Approximate values from a learned model for real and hypothetical materials (not calculations)

compound & symmetry & method & electron effective mass m* [m0] \\
\hline
Sn3Cr4P4O28 & C2, #5 & ML-r2SCAN+rVV10 & 27 \\